compound & symmetry & method & band gap Eg neglecting spin-orbit coupling (r2SCAN) [eV] \\
\hline
Mg3Ag2F8 & P2/m & ML-r2SCAN meta-GGA & 2.56 \\
monoclinic AlPaI6 & C2/m & ML-r2SCAN meta-GGA & 0.71 \\
orthorhombic Ba4BiScSn4O15 & Cmmm & ML-r2SCAN meta-GGA & 2.86 \\
rhombohedral silver metaphosphate (AgPO3) & R3c & ML-r2SCAN meta-GGA & 2.47 \\
rhombohedral Cs2KY3F12 & R-3m & ML-r2SCAN meta-GGA & 7.40 \\
rhombohedral Rb4MgF6 & R-3c & ML-r2SCAN meta-GGA & 6.71 \\
Ag2Bi2O2SeS & P4mm & ML-r2SCAN meta-GGA & 0.84 \\
Ba2AlAmO5 & P21 & ML-r2SCAN meta-GGA & 0.76 \\
triclinic CdSrBiSbO6 & P-1 & ML-r2SCAN meta-GGA & 2.44 \\
monoclinic Cs8LiGa2Cu2AgTe14 & Cm & ML-r2SCAN meta-GGA & 0.83 \\
orthorhombic Ba4SnPtCO10 & Pbam & ML-r2SCAN meta-GGA & 2.15 \\
cubic C12H12Y2N8Bi & Ia-3 & ML-r2SCAN meta-GGA & 1.65 \\
monoclinic Ra4SnGeF16 & C2/m & ML-r2SCAN meta-GGA & 5.76 \\
triclinic C17H17BrClCoO3 & P-1 & ML-r2SCAN meta-GGA & 2.52 \\
Ba4Mn2Tl3O9 & P1 & ML-r2SCAN meta-GGA & 0.90 \\
Sr2Li3F10 & C2/m & ML-r2SCAN meta-GGA & 1.08 \\